Estimates for ideal, clean interfaces

Within ML-predicted r2SCAN+rVV10, tetragonal TbPO4(110) grown on cubic GeTe(100) is found to have a work of separation of 0.33 J/m². cubic CuI(110) grown on cubic Si(100) was studied in ML-predicted r2SCAN+rVV10, where its work of separation equals 0.75 J/m². Within ML-predicted r2SCAN+rVV10, a film of AgMg(110) on O-terminated delafossite-structured PtCoO2(01−11) (remark: this method has passed no lab check, and failed one on pairs that react) is found to have a work of separation of 2.55 J/m². tetragonal WB(112) grown on hexagonal WC(10-10) was studied in ML-predicted r2SCAN+rVV10, where its work of separation equals 4.08 J/m². Within ML-predicted r2SCAN+rVV10, orthorhombic Mo2C(010) grown on trigonal Mg3Sb2(0001) (remark: this method failed a lab check: work of separation) is found to have a work of separation of 2.39 J/m². B32 LiGa(111) grown on cubic Ar(111) was studied in ML-predicted r2SCAN+rVV10 (remark: this method failed a lab check: work of separation), where its work of separation equals 0.08 J/m². hexagonal Pt2Ge(10-10) grown on rutile-type RuO2(100) was studied in ML-predicted r2SCAN+rVV10, where its work of separation equals 1.58 J/m². Pm-3n Nb3Au(100) on I-4 ZnGa2S4(100) was studied in ML-predicted r2SCAN+rVV10 (remark: this method failed a lab check: work of separation), where its work of separation equals 2.36 J/m². Within ML-predicted r2SCAN+rVV10, Pbcn V2C(110) on I4/mmm NbGa3(101) is found to have a work of separation of 4.52 J/m². a film of Cu(001) on Fe2P-structured Pd2Si(10−11) was studied in ML-predicted r2SCAN+rVV10 (remark: this method has passed no lab check, and failed one on pairs that react), where its work of separation equals 2.73 J/m². body-centered cubic Ta(110) grown on orthorhombic YGe3(001) was studied in ML-predicted r2SCAN+rVV10, where its work of separation equals 3.28 J/m². face-centered cubic Pt(111) grown on hexagonal Y5Ge3(10-10) was studied in ML-predicted r2SCAN+rVV10, where its work of separation equals 4.42 J/m².